Estimated by a model fitted to DFT

monoclinic hafnium(IV) oxide in P21/c, Lu(Hf)–B(Hf) center by ML-HSE06 -> E_bind (neutral defects, energy cost of separating the pair) 1.39 eV
4H-carborundum in P63mc, Sr(C)–F(C) center by surrogate HSE06 -> E_bind (F(C)⁺ + Sr(C)⁺ -> (F(C)–Sr(C))²⁺, energy cost of separating the pair) 2.52 eV
wurtzite gallium mononitride, Y(Ga)–C(N) center by estimated HSE06 -> E_bind (C(N)³⁺ + Y(Ga)⁰ -> (C(N)–Y(Ga))³⁺, energy cost of separating the pair) 0.8 eV
alpha-quartz SiO2 in P3221, N on O's site next to interstitial Cu by ML-HSE06 -> E_bind (N(O)⁰ + Cu(i)²⁺ -> (N(O)–Cu(i))²⁺, energy cost of separating the pair) 0.68 eV
alpha-aluminum(III) oxide in R-3c, Fe(Al)–F(O) center by surrogate HSE06 -> E_bind (neutral defects, energy cost of separating the pair) 4.64 eV
monoclinic zirconium(IV) oxide in P21/c, Cr(i) migration, q=+2 by surrogate r²SCAN -> migration barrier 2.65 eV
diamond cubic Si in Fd-3m, interstitial C next to interstitial vanadium (V, which isn't a vacancy) by ML-estimated HSE06 (remark: shallow levels aren't counted) -> (+/0) level's depth below the conduction band minimum 0.37 eV